Within ML-r²SCAN+rVV10 with HSE06 band edges, As2Te3(100) covered by Bi2TeO6(010) is found to have a valence band offset (Bi2TeO6 relative to As2Te3) of -2.19 eV.